Machine-learned estimates follow: all values approximate what the named method would give, and none is a calculation or measurement. Some random noise has been added.

ML-predicted r2SCAN interface segregation energy for substitutional P placed at the TiGe2-on-Si(111) interface (remark: an idealized interface): -0.9 eV.
The ML-predicted r2SCAN functional places the segregation energy per dopant atom for a single B interstitial in the interfacial region of Ta2B/Si(111) (remark: an idealized interface) at -4.6 eV.
For amorphous HfSiO4 on Si(001) with an interstitial Pt atom at the interface (remark: an idealized interface; a learned potential made the glass), we find the ML-predicted r2SCAN dopant segregation energy to be -0.3 eV.
Going by ML-predicted HSE06, the pair binding energy (neutral charge states, negative if unbound) for Fe occupying one Si site and the Zr interstitial on neighbouring sites in SiGe, ordered as zinc blende (the real alloy is random) should be 2.4 eV.
The binding energy (separated minus paired, all defects neutral) obtained with ML-predicted HSE06 for the 1NN complex of a single Mn atom replacing Ga with F at a site normally held by O in Ga2O3 is 0.5 eV.
If ML-predicted HSE06 is used for an added Hf atom on top of the layer next to Ca occupying one Mo site in monolayer MoS2, the resulting binding energy (cost of moving the two defects far apart, all species neutral) is 1.7 eV.
With exchange and correlation described by ML-predicted r2SCAN, the relaxed interfacial work of separation for Cr(110) bonded to VC(001) (rock salt structure) with 5.2 atoms/nm² of C in between (remark: not checked against measurements) is 2.9 J/m2.
The value we adopt for the ML-predicted r2SCAN interface segregation energy (referenced to the dopant inside the semiconductor, negative if the best interface site attracts it) of an extra vanadium atom between lattice sites located at the SiGe(001)/Sc3Si5 boundary (remark: an idealized interface) is -2.32 eV.
The ML-predicted r2SCAN value of the segregation energy (energy change on moving the dopant from inside the semiconductor to its most stable interface site) for ScNiGa2 on Si(001) with In substituting for Si at the interface (remark: an idealized interface) is -1.8 eV.
